Estimates for ideal, clean interfaces

Pm-3m YPd3(111) on Fm-3m Au(100) | ML-predicted r2SCAN+rVV10 | work of separation 2.9 J/m²